As3SI3F4 (space group P3m1); ML-r2SCAN; ε_elec from r2SCAN: 4.70
Zr₃Be₈SiO₁₆ (space group C2); ML-r2SCAN; ε_elec from r2SCAN: 3.69